Estimates, from a fitted model

# ML-estimated band gap energy [electron-volts]; ML-estimated formation enthalpy [eV per atom]; ML-estimated bulk modulus [gigapascals]; ML-estimated nanoindentation hardness [GPa]; ML-estimated linear thermal expansion coefficient [10⁻⁶ K⁻¹]
Ag6PSe5Br (#216) is 1.50 -0.22 42.7 0.89 19
Ga2InTe4I is 1.41 -0.49 24.0 1.43 13
Ga2Ti2O7 is 3.67 -2.76 142 9.0 6.3
Sr0.73Eu1.27GeSe4 is 1.94 -1.52 37.9 2.08 14
F is 6.13 -0.22 4.01 0.52 44
Ag2CaSrAs2 is 0.61 -0.83 55 2.37 18
Bi2AgScS6 is 1.03 -0.72 54 1.74 13
WSnTlKO6 is 3.23 -1.95 80 4.40 12